# Predictions of a model fitted to DFT for materials that may not exist (not simulated directly)

With ML-r2SCAN, we obtain for CePt2Au2 [I4/mmm] a Young's modulus E of 80 GPa.

With ML-r2SCAN, we obtain for Li3Mg2OsTe6 [C2/m, No. 12] a total magnetic moment per atom of 0.00 μ_B/atom.